La7YMo4O24 (C2/m); ML-r2SCAN+U; G 52 GPa
Ir2Fe3Zn4Ti6 (P63/mmc); ML-r2SCAN meta-GGA; G 63 GPa
Ba7Ca2Mn3V2O20 (R-3m); ML-r2SCAN+U; G 48 GPa
C5H6NO3P (P212121); ML-r2SCAN+rVV10; G 9 GPa
PdAg2Pt3 (P-3m1); ML-r2SCAN meta-GGA; G 61 GPa
HfIr2Te (I4/mmm); ML-r2SCAN meta-GGA; G 36 GPa
Rb2Hf(AsO4)2 (P21/c); ML-r2SCAN+rVV10; G 26 GPa
AuCo2Ta2 (P4/mbm); ML-r2SCAN meta-GGA; G 102 GPa
Ta8P4Ir3Rh (Cmcm); ML-r2SCAN meta-GGA; G 100 GPa
Na3Cu3Sb2 (R-3m); ML-r2SCAN meta-GGA; G 16 GPa
Li5RhPd4Au6 (F-43m); ML-r2SCAN+rVV10; G 35 GPa
Ba3Mg4O7 (Cmmm); ML-r2SCAN meta-GGA; G 50 GPa
W2TeSe3 (P3m1); ML-r2SCAN+rVV10; G 36 GPa
Na5LiRb2S6 (P-4m2); ML-r2SCAN meta-GGA; G 13 GPa
TiTaNiAu3Ge2Bi (Cm); ML-r2SCAN meta-GGA; G 36 GPa
Zn3NiW3 (Cmcm); ML-r2SCAN meta-GGA; G 102 GPa
Al3Ir2Co (Amm2); ML-r2SCAN meta-GGA; G 122 GPa
Y4C (C2/m); ML-r2SCAN meta-GGA; G 29 GPa
Y6IrRh5 (Cmmm); ML-r2SCAN meta-GGA; G 39 GPa
copper silver selenide (Cmcm); ML-r2SCAN meta-GGA; G 14 GPa
Sn12Al4Y (Im-3); ML-r2SCAN meta-GGA; G 18 GPa
Sn5Te4 (P-43m); ML-r2SCAN+rVV10; G 8 GPa
CeAsS4 (P6222); ML-r2SCAN+rVV10; G 13 GPa
MgZnSi (Pnma); ML-r2SCAN meta-GGA; G 34 GPa